Machine-learning estimates, not calculations

estimated DFT (r2SCAN) predicts that migration of the Ga(Si)–V(Si) pair in CoSi₂ (space group Fm3̄m, No. 225) (fluorite-type) has a migration barrier of 2.07 eV.
ML-predicted hybrid DFT (HSE06) gives a nearest-neighbor Cu(Ge)–S(O) pair in alpha-quartz GeO₂ (space group P3₁21, No. 152) (remark: shallow levels aren't counted) a charge-state transition level (+2/+3) under the CBM of 4.73 eV.
ML-estimated hybrid DFT (HSE06) gives Au on C's site next to Ge on Si's site in 4H-SiC (space group P63mc) a binding energy of the complex (positive = bound) for p-type limit, EF = Ev of 0.12 eV.
ML-hybrid DFT (HSE06) predicts that Mn on Zr's site next to Zn on Hf's site in HfZrO4 (space group Pc) (an ordered alloy) (remark: shallow levels aren't counted) has a charge-state transition level (0/+1) referenced to the VBM of 1.01 eV.
estimated hybrid DFT (HSE06) gives Ge on In's site next to Mn on In's site in bixbyite In2O3 (space group Ia-3) a binding energy of the complex (positive = bound) for neutral defects of 0.01 eV.
ML-predicted hybrid DFT (HSE06) predicts that a nearest-neighbor V(Al)–Niᵢ pair in zinc-blende AlAs (space group F4̄3m, No. 216) (remark: shallow levels aren't counted) has a charge-state transition level (0/+1) referenced to the VBM of 0.4 eV.
estimated hybrid DFT (HSE06) predicts that a nearest-neighbor Pd(Si)–Niᵢ pair in c-Si has a binding energy of the complex (positive = bound) for Pd(Si)′ + Niᵢ× → (Pd(Si)-Niᵢ)′ of 0.53 eV.
ML-hybrid DFT (HSE06) predicts that Mo on Ca's site next to Na on Ca's site in CaF2 (space group Fm-3m) (remark: shallow levels aren't counted) has a charge-state transition level (0/+1) referenced to the VBM of 4.74 eV.
surrogate hybrid DFT (HSE06) gives a nearest-neighbor As(Zr)–B(Zr) pair in m-ZrO₂ (remark: shallow levels aren't counted) a charge-state transition level (+2/+3) referenced to the VBM of 0.3 eV.
surrogate hybrid DFT (HSE06) gives a nearest-neighbor Al(Ge)–Mg(Ge) pair in diamond-cubic Ge (space group Fd3̄m, No. 227) (remark: shallow levels aren't counted) a charge-state transition level (−2/−1) referenced to the VBM of 0.3 eV.
ML-estimated hybrid DFT (HSE06) predicts that a nearest-neighbor I(N)–S(N) pair in hexagonal GaN has a binding energy of the complex (positive = bound) for neutral defects of -0.02 eV.
ML-estimated hybrid DFT (HSE06) gives a nearest-neighbor S(P)–Naᵢ pair in zinc-blende InP (space group F4̄3m, No. 216) a binding energy of the complex (positive = bound) for p-type limit, EF = Ev of -0.42 eV.